Estimates, from a fitted model

# ML-estimated lattice thermal conductivity [W/(m K)]; ML-estimated polycrystalline shear modulus [GPa]; ML-estimated Debye temperature θ_D [K]; ML-estimated formation enthalpy [eV/atom]; ML-estimated total thermal conductivity [W/(cm K)]
Ca0.94Ba0.06Mg2Sb2: 3.38 28.4 284 -0.8 0.0395
Ca3Ga8: 2.34 35.3 320 -0.42 0.220
Ta0.0522V0.8178CoSb: 3.94 66 371 -0.26 0.0480
AlBi3SnSe7: 0.59 19.2 182 -0.49 0.0052
GeCrS3: 6.2 25.1 293 -0.69 0.0358
Cu4Sc3Ge4: 5.2 66 401 -0.60 0.246
SnP4Se7: 0.95 13.0 181 -0.18 0.0127
SnAsTe3: 0.59 15.8 168 -0.15 0.0060